Properties predicted by machine learning (not simulated directly)

ML-r2SCAN+rVV10 run on NdS (100) deposited on SrCO3 (001) finished: minimum distance across the interface d_min = 2.51 Å
ML-r2SCAN+rVV10 run on monoclinic Sc2SbO (P21/c, no. 14) finished: best-axis ρλ = 22.8 ×10⁻¹⁶ Ω m²